Surrogate-model predictions

1. monoclinic ZrO2 in P21/c, Nb on Zr's site next to Sn on Zr's site: surrogate HSE06 binding energy of the pair in charge state +1 0.12 eV
2. HfO2, Ni_int [+1], polar orthorhombic: ML-predicted r2SCAN activation energy for migration 1.49 eV
3. SiC, N_i, q = +1, 4H: surrogate r2SCAN kinetic barrier to long-range diffusion 2.46 eV
4. wurtzite GaN, Mn in place of one Ga atom next to an extra, interstitial Na atom: surrogate HSE06 neutral-state association energy 2.27 eV